Within ML-r2SCAN meta-GGA, the tetragonal Ir2MgS6(110) surface (space group P42/mnm) is found to have a workfunction of 5.59 eV.
triclinic Ca2N3W (space group P-1) was studied in ML-r2SCAN and HSE06, where its ε∞ equals 5.55.
Within ML-r2SCAN+U, tetragonal MgMn2O8Sr3 (space group P4mm) (at T = 300 K) is found to have a lattice thermal conductivity κ_pure of isotopically pure material of 5.7 W/mK.
tetragonal AlBa2Se5Y (space group P-4) was studied in ML-HSE06 hybrid DFT, where its predicted band-gap energy equals 2.58 eV.
a cubic SrTiO3 (100)/cubic KBr (100) junction was studied in ML-r2SCAN+rVV10 (remark: this method failed a lab check), where its work of separation (WoS) equals 0.56 J m⁻².
Within ML-r2SCAN with HSE06 band edges, Mg on Cu's site in Cu3GaAl2Se6 (space group C2) (in the growth that favours it most) (remark: further charges may be stable) is found to have a defect formation energy at mid-gap of 0.60 eV.
Within ML-r2SCAN meta-GGA, amorphous lanthanum-arsenic-selenium-sulfur (27 at.% La, 17 at.% As, 30 at.% Se and 26 at.% S) (remark: a learned potential made the glass) is found to have a low-frequency dielectric constant of 20.9.
Within ML-r2SCAN+U, triclinic F3Nb2O2 (space group P-1) (remark: without LO-TO splitting) is found to have a top zone-centre optical mode of 741 1/cm.
trigonal Cr2Mo4O9 (space group P-3) was studied in ML-PBE0, where its ε∞ equals 6.60.
Within ML-r2SCAN+rVV10, MoO3 in bilayer form (remark: this method failed a lab check) is found to have a reversible work of separation per unit interface area of 0.381 J m⁻².
Within ML-r2SCAN+rVV10, the cubic GaMg6NaO8(331) surface (space group Fm-3m) is found to have an IP of 4.85 eV.
Within ML-r2SCAN meta-GGA, a neutral vacant Se site in monoclinic AlHgRbSe3 (space group P21/c) (selenium-rich environment) is found to have a defect formation enthalpy ΔHf of 1.58 eV.
Within ML-r2SCAN+rVV10 with HSE06 band edges, a rhombohedral MoS2 (0001)/cubic Xe (110) heterostructure is found to have a barrier height for holes going from MoS2 to Xe of 2.36 eV.
orthorhombic Cd3La2Ru4 (space group Cmce) was studied in ML-r2SCAN meta-GGA, where its bare plasma frequency ωpl equals 2.56 eV.
the Sb (01-12)/monolayer ZrS2 junction was studied in ML-r2SCAN+rVV10 with HSE06 band edges (remark: this method failed a lab check), where its electron Schottky barrier equals 0.27 eV.
Within ML-r2SCAN meta-GGA, trigonal Hf3MnN5Sc (space group P3m1) is found to have a G-modulus of 140 GPa.